Estimated by a model fitted to DFT

cubic diamond (C), K_i–Be_C pair by surrogate hybrid DFT (HSE06) => E_bind (Be_C (q = -1) + K_i (q = +1) -> (Be_C–K_i) (q = 0), energy released on pairing) 2.4 eV
diamond cubic Si, In_Si–Br_Si pair by ML-predicted hybrid DFT (HSE06) => E_bind (Br_Si (q = +2) + In_Si (q = -1) -> (Br_Si–In_Si) (q = +1), energy released on pairing) 1.69 eV
beta-Ga2O3 (C2/m), Na on Ga's site next to S on O's site by estimated hybrid DFT (HSE06) => E_bind (neutral defects, energy released on pairing) 2.62 eV
hexagonal La2O3 (P-3m1), N_O–C_La pair by surrogate hybrid DFT (HSE06) => E_bind (neutral defects, energy released on pairing) 3.61 eV
theta-Al2O3 (C2/m), V_O–P_O pair by estimated hybrid DFT (HSE06) => E_bind (Fermi energy at the conduction band edge, energy released on pairing) 0.42 eV
2H-WS2, Ga_W–As_W pair by ML-predicted hybrid DFT (HSE06) => E_bind (As_W (q = -1) + Ga_W (q = -1) -> (As_W–Ga_W) (q = -2), energy released on pairing) -0.26 eV
zinc-blende ZnSe, Nb_Zn–In_Zn pair by surrogate hybrid DFT (HSE06) => E_bind (Fermi energy at mid-gap, energy released on pairing) -0.23 eV
baddeleyite-type HfO2, Sc_Hf–Fe_Hf pair by ML-predicted hybrid DFT (HSE06) => E_bind (Fe_Hf (q = -1) + Sc_Hf (q = -1) -> (Fe_Hf–Sc_Hf) (q = -2), energy released on pairing) -0.17 eV